Surrogate-model predictions

monoclinic HfO2 [P21/c], Be at an interstitial site and the Lu_Hf substitutional defect side by side / surrogate HSE06 / energy gain upon Lu_Hf(-1) + Be_i(+2) → Lu_Hf–Be_i(+1) 0.67 eV